Estimates, from a fitted model

Columns: ML-estimated room-temperature thermal conductivity [W/(m K)]; ML-estimated Young's modulus [GPa]; ML-estimated Debye temperature [kelvin]
tin carbide (SnC): 160, 230, 465
IrGe2 (iridium germanide) (space group Pnma): 11, 170, 282
CuSbSCl2: 1.0, 44, 228
Na5CuSb2 (sodium copper antimonide): 1.4, 35, 243
CuCr0.5Sn1.5S4 (copper chromium tin sulfide): 1.1, 76, 280
NaCdSb: 1.1, 34, 179
Rb9CdBi3O10 (rubidium cadmium bismuth oxide): 0.68, 33, 183
Si3N2.597P1.113O0.22: 18, 220, 753
V2Ga0.2In0.8Sn2 intermetallic: 2.4, 150, 329
KSn2I5: 0.42, 19, 117
Zr0.224Hf0.896Ir0.98Sb0.9 (zirconium hafnium iridium antimonide): 4.7, 190, 270
Ho1.97Ni0.03O3 (holmium nickel oxide): 7.5, 180, 395
BaS2Sb2 (space group P-3m1): 1.1, 47, 208
LiBiSO: 1.4, 69, 245
NbCoCu intermetallic: 24, 210, 396
ZnAgBi: 20, 43, 147